ML-r2SCAN+rVV10 with HSE06 band edges predicts that the cubic ZrRh3(111)/trigonal CaMg2Sb2(0001) interface, fit 3 (remark: this method failed a lab check) has an n-type Schottky barrier height of 0.41 eV. ML-r2SCAN meta-GGA predicts that orthorhombic HfGaSc2N4 (space group Pmmn) has a shear modulus μ of 148 GPa. ML-r2SCAN+rVV10 gives Al(001) on Hf-ended SrHfO3(101) (orthorhombic perovskite structure) (remark: this method failed a lab check) a W_sep of 1.35 J/m^2. ML-r2SCAN+rVV10 with HSE06 band edges predicts that Ru(0001) on La-ended La2SiO5(010) (X1 oxyorthosilicate structure) has an n-type Schottky barrier height of 2.50 eV. ML-r2SCAN meta-GGA gives tetragonal PdNi2Tm5 (space group I4/mcm) (remark: 4f levels left out) a predicted energy gap of 0.00 eV. ML-r2SCAN meta-GGA predicts that monoclinic Au2Zn6MnZrHf3 (space group P2/m) has a plasma frequency of 2.74 eV. ML-r2SCAN+rVV10 with HSE06 band edges gives the tetragonal CuAu(001)/monoclinic Li3TaO4(001) interface (remark: this method failed a lab check) an n-type Schottky barrier height of 1.76 eV. an ML model of a dielectric-dependent hybrid with spin–orbit coupling predicts that the Y0.5Bi0.5ScO3/Ba0.5Pb0.5HfO3 heterojunction, coherently strained to (001)-oriented Ca0.5Pb0.5Zr0.5Hf0.5O3 (remark: this method failed a lab check) has a VBO (Y0.5Bi0.5ScO3 relative to Ba0.5Pb0.5HfO3) of 0.40 eV. ML-r2SCAN+rVV10 predicts that amorphous In87Ti13 oxide (remark: a learned potential made the glass) has a density of 6.56 g cm⁻³. ML-r2SCAN on a learned potential's paths gives Li migration by the interstitial mechanism in Li5TaO5 (space group C2/c) (charge: 1, path: the easiest) a migration energy of 0.41 eV. ML-r2SCAN+rVV10 gives amorphous Si59Al29Ti12 oxide (remark: a learned potential made the glass) a Young modulus of 77 GPa. ML-r2SCAN+rVV10 gives cubic ordered FrBr0.25Cl0.75(100) (space group Im-3m) a surface energy σ of 0.22 J/m^2. ML-r2SCAN meta-GGA predicts that monoclinic SnLa3Ba2 (space group C2/m) has a predicted energy gap of 0.00 eV. ML-r2SCAN meta-GGA gives monoclinic Al11MnLa(310) (space group C2/m) a surface energy σ of 1.04 J/m^2. ML-r2SCAN meta-GGA gives tetragonal TiLa31 (space group I4/mmm) a predicted energy gap of 0.00 eV. ML-r2SCAN meta-GGA gives cubic TaAlMg2O6 (space group Fm-3m) an electron band mass of 1.08 m₀.